Surrogate-model predictions

When Fd-3m PrPt2(110) on F-43m ZnSe(110) is calculated with ML-estimated r²SCAN+rVV10 (remark: this method failed a lab check: work of separation), the interfacial work of separation is 1.56 J m-2. We ran ML-estimated r²SCAN+rVV10 on I41/a BaMoO4(112) on Cmc21 Ca3Ti2O7(100) and found that its interfacial work of separation is 0.92 J m-2. When a film of tetragonal Mo5Si3(100) on tetragonal In(001) is calculated with ML-estimated r²SCAN+rVV10, the interfacial work of separation is 2.48 J m-2. When a film of tetragonal FePt(101) on tetragonal Sr2TiO4(001) is calculated with ML-estimated r²SCAN+rVV10 (remark: this method failed a lab check: work of separation), the interfacial work of separation is 0.77 J m-2. We ran ML-estimated r²SCAN+rVV10 on CuZn(110) on top of VC(001) (remark: this method has passed no lab check, and failed one on pairs that react) and found that its interfacial work of separation is 2.13 J m-2. When a film of tetragonal IrO2(100) on hexagonal Ta3AlC2(0001) is calculated with ML-estimated r²SCAN+rVV10, the interfacial work of separation is 5.48 J m-2. When a film of cubic TiRu(100) on cubic Nb3Al2C(100) is calculated with ML-estimated r²SCAN+rVV10, the interfacial work of separation is 4.99 J m-2. When a film of orthorhombic GdAlO3(100) on orthorhombic CaTiO3(100) is calculated with ML-estimated r²SCAN+rVV10, the interfacial work of separation is 3.22 J m-2. When a film of tetragonal TiGa3(101) on orthorhombic RuB2(001) is calculated with ML-estimated r²SCAN+rVV10, the interfacial work of separation is 3.88 J m-2. We ran ML-estimated r²SCAN+rVV10 on P4132 Mo3Al2C(100) on I4/mmm Ba3In2O6(001) (remark: this method failed a lab check: work of separation) and found that its interfacial work of separation is 1.46 J m-2. We ran ML-estimated r²SCAN+rVV10 on a film of cubic CoSi2(111) on trigonal Ba5Ta4O15(0001) (remark: this method failed a lab check: work of separation) and found that its interfacial work of separation is 0.57 J m-2. We ran ML-estimated r²SCAN+rVV10 on a film of hexagonal GaN(10-10) on tetragonal K2PtCl4(001) and found that its interfacial work of separation is 0.33 J m-2. When Nb(110) on top of BeO(11−20) is calculated with ML-estimated r²SCAN+rVV10 (remark: this method failed a lab check: a work of adhesion's change between two substrates), the interfacial work of separation is 1.32 J m-2. We ran ML-estimated r²SCAN+rVV10 on Sr(111) on top of NbC(110) (remark: this method has passed no lab check, and failed one on pairs that react) and found that its interfacial work of separation is 2.45 J m-2. We ran ML-estimated r²SCAN+rVV10 on a film of cubic V(110) on cubic Lu2Sn2O7(110) (remark: this method failed a lab check: work of separation) and found that its interfacial work of separation is 2.6 J m-2. When a film of TaN(10-10) (P-62m) on trigonal Sc2C(0001) is calculated with ML-estimated r²SCAN+rVV10, the interfacial work of separation is 4 J m-2. When P63/mmc Ta4AlC3(0001) on Pnnm RuSb2(010) is calculated with ML-estimated r²SCAN+rVV10 (remark: this method failed a lab check: work of separation), the interfacial work of separation is 2.79 J m-2. When a film of rhombohedral AgScO2(0001) on hexagonal MoS2(0001) is calculated with ML-estimated r²SCAN+rVV10, the interfacial work of separation is 0.97 J m-2. We ran ML-estimated r²SCAN+rVV10 on a film of monoclinic Cu6Sn5(100) on cubic YP(100) and found that its interfacial work of separation is 1.06 J m-2. We ran ML-estimated r²SCAN+rVV10 on a film of tetragonal Ti5Te4(110) on cubic Rh(100) and found that its interfacial work of separation is 2.74 J m-2. When a film of orthorhombic AuSn4(110) on trigonal SrMg2Sb2(10-11) is calculated with ML-estimated r²SCAN+rVV10 (remark: this method failed a lab check: work of separation), the interfacial work of separation is 0.7 J m-2. We ran ML-estimated r²SCAN+rVV10 on Nb(110) on top of MoSi-terminated Mo3Si(001) (remark: this method has passed no lab check, and failed one on pairs that react) and found that its interfacial work of separation is 4.51 J m-2.